Learned estimates of DFT results

[ML-r2SCAN meta-GGA] Co6Th3Cs2C24 [P3m1]: ρ(300 K) = 41.2 μΩ-cm